Machine-learning estimates, not calculations

La2O3 in P-3m1, P migration by the vacancy mechanism, hexagonal, on O's site, paired with a vacancy of O, charge -1
functional: ML-predicted HSE06
migration barrier: 2.68 eV

ZnO in P63mc, vanadium migration by the interstitial mechanism, wurtzite, charge +1
functional: ML-r2SCAN
migration barrier: 0.99 eV

zircon-type HfSiO₄ in I4₁/amd, #141, N interstitial migration, singly negative
functional: ML-predicted r2SCAN
migration barrier: 1.27 eV

fluorite-type CaF₂ in Fm3̄m, #225, vanadium interstitial migration, singly positive
functional: ML-r2SCAN
migration barrier: 1.72 eV

CdTe, F interstitial migration, singly negative
functional: estimated r2SCAN
migration barrier: 1.01 eV

rutile TiO₂ in P4₂/mnm, #136, Pt interstitial migration, net charge 0
functional: estimated HSE06
migration barrier: 0.95 eV

fluorite-type CoSi₂ in Fm3̄m, #225, diffusion of the Ag_Si-Va_Si complex
functional: ML-predicted r2SCAN
migration barrier: 1.82 eV

4H-SiC in P6₃mc, #186, diffusion of the Lu_Si-Va_Si complex, doubly negative
functional: ML-estimated r2SCAN
migration barrier: 3.66 eV

Cu, diffusion of the Li_Cu-Va_Cu complex
functional: ML-r2SCAN
migration barrier: 0.63 eV

ZnS in F-43m, Ru migration by the interstitial mechanism, zinc-blende, charge +2
functional: ML-estimated r2SCAN
migration barrier: 1.27 eV

TiN, diffusion of the O_Ti-Va_Ti complex
functional: estimated r2SCAN
migration barrier: 3.68 eV

bixbyite In₂O₃ in Ia3̄, #206, diffusion of the Lu_In-Va_In complex, triply negative
functional: ML-HSE06
migration barrier: 2.52 eV

GaAs, Al interstitial migration, net charge 0
functional: ML-estimated r2SCAN
migration barrier: 1.29 eV

ZnTe, Mn interstitial migration, doubly positive
functional: ML-HSE06
migration barrier: 0.71 eV

MgO in Fm-3m, Bi migration by the interstitial mechanism, rock-salt, charge +1
functional: estimated r2SCAN
migration barrier: 1.14 eV

ZnSe, Pt interstitial migration, singly positive
functional: ML-HSE06
migration barrier: 0.42 eV

tetragonal ZrO₂ in P4₂/nmc, #137, Ba interstitial migration, doubly positive
functional: ML-estimated r2SCAN
migration barrier: 1.87 eV

LaAlO3 in R-3c, Fe migration by the interstitial mechanism, rhombohedral, charge +1
functional: ML-predicted r2SCAN
migration barrier: 1.95 eV

Si, diffusion of the Re_Si-Va_Si complex, doubly negative
functional: surrogate r2SCAN
migration barrier: 1.84 eV

orthorhombic YF₃ in Pnma, #62, Ga interstitial migration, triply positive
functional: ML-r2SCAN
migration barrier: 1.63 eV

InP, diffusion of the W_In-Va_In complex, doubly negative
functional: ML-predicted r2SCAN
migration barrier: 2.11 eV

AlN, Co interstitial migration, doubly positive
functional: ML-predicted HSE06
migration barrier: 1.7 eV

GaSb, Zr interstitial migration, singly positive
functional: ML-predicted r2SCAN
migration barrier: 1.59 eV

zinc-blende BAs in F4̄3m, #216, Mo interstitial migration, net charge 0
functional: ML-r2SCAN
migration barrier: 2.68 eV